ML-r²SCAN+rVV10 gives single-layer tin selenide supported on magnesium(0001) a work of separation without relaxation of 0.66 J m-2.
ML-r²SCAN+rVV10 predicts that monolayer ZrNCl on PdBi2 has a work of separation without relaxation of 0.29 J m-2.
ML-r²SCAN+rVV10 predicts that monolayer TiS3 on Fe(100) has a work of separation without relaxation of 4.22 J m-2.
ML-r²SCAN+rVV10 gives single-layer tin monosulfide supported on ruthenium dioxide (110) a work of separation without relaxation of 1.90 J m-2.
ML-r²SCAN+rVV10 predicts that single-layer molybdenum ditelluride supported on gold(111) has a work of separation without relaxation of 0.77 J m-2.
ML-r²SCAN+rVV10 predicts that single-layer palladium disulfide supported on vanadium disulfide has a work of separation without relaxation of 0.31 J m-2.
ML-r²SCAN+rVV10 gives monolayer GaSe on VS2 a work of separation without relaxation of 0.27 J m-2.
ML-r²SCAN+rVV10 predicts that single-layer platinum ditelluride supported on molybdenum(111) has a work of separation without relaxation of 2.62 J m-2.
ML-r²SCAN+rVV10 gives single-layer molybdenum ditelluride supported on aluminum(100) a work of separation without relaxation of 0.41 J m-2.
ML-r²SCAN+rVV10 predicts that single-layer gallium telluride supported on cobalt(0001) has a work of separation without relaxation of 0.98 J m-2.
ML-r²SCAN+rVV10 gives single-layer tungsten diselenide supported on tantalum carbide (100) a work of separation without relaxation of 0.60 J m-2.
ML-r²SCAN+rVV10 predicts that single-layer MoSSe (S side down) supported on titanium diselenide has a work of separation without relaxation of 0.28 J m-2.
ML-r²SCAN+rVV10 gives single-layer titanium trisulfide supported on nickel disilicide (111) a work of separation without relaxation of 0.62 J m-2.
ML-r²SCAN+rVV10 gives monolayer ZrS2 on HfSiS a work of separation without relaxation of 0.27 J m-2.
ML-r²SCAN+rVV10 gives single-layer phosphorene supported on bismuth(01-12) a work of separation without relaxation of 0.40 J m-2.
ML-r²SCAN+rVV10 gives monolayer Sb2Te3 on Zn(0001) a work of separation without relaxation of 0.49 J m-2.
ML-r²SCAN+rVV10 predicts that single-layer tungsten diselenide supported on titanium carbide (100) has a work of separation without relaxation of 0.43 J m-2.
ML-r²SCAN+rVV10 predicts that monolayer GaSe on W(100) has a work of separation without relaxation of 4.58 J m-2.
ML-r²SCAN+rVV10 predicts that single-layer lead iodide supported on cadmium(0001) has a work of separation without relaxation of 0.26 J m-2.
ML-r²SCAN+rVV10 predicts that single-layer zirconium diselenide supported on nickel(100) has a work of separation without relaxation of 1.55 J m-2.
ML-r²SCAN+rVV10 gives monolayer GaTe on PdBi2 a work of separation without relaxation of 0.27 J m-2.
ML-r²SCAN+rVV10 gives single-layer lead iodide supported on iron(100) a work of separation without relaxation of 1.17 J m-2.
ML-r²SCAN+rVV10 predicts that monolayer SnS on Sb(0001) has a work of separation without relaxation of 0.35 J m-2.
ML-r²SCAN+rVV10 predicts that single-layer titanium trisulfide supported on bismuth(01-12) has a work of separation without relaxation of 0.38 J m-2.
ML-r²SCAN+rVV10 gives monolayer PtSe2 on TiN(110) a work of separation without relaxation of 1.72 J m-2.
ML-r²SCAN+rVV10 gives single-layer gallium selenide supported on vanadium ditelluride a work of separation without relaxation of 0.25 J m-2.
ML-r²SCAN+rVV10 gives monolayer SnSe on NiSi2(111) a work of separation without relaxation of 0.98 J m-2.
ML-r²SCAN+rVV10 gives single-layer MoSi2N4 supported on osmium(10-10) a work of separation without relaxation of 0.54 J m-2.
ML-r²SCAN+rVV10 gives monolayer PdS2 on VSe2 a work of separation without relaxation of 0.30 J m-2.
ML-r²SCAN+rVV10 predicts that single-layer WSSe (S side down) supported on nickel(111) has a work of separation without relaxation of 1.26 J m-2.
ML-r²SCAN+rVV10 gives single-layer platinum disulfide supported on bismuth(01-12) a work of separation without relaxation of 0.38 J m-2.
ML-r²SCAN+rVV10 gives single-layer platinum disulfide supported on cadmium(10-10) a work of separation without relaxation of 0.51 J m-2.